Surrogate-model predictions

crystal; case; method; remark; (2-/0) transition level above the valence band [eV]
monoclinic HfO2; K_i-Cu_i associate; ML-HSE06; shallow levels aren't counted; 5.68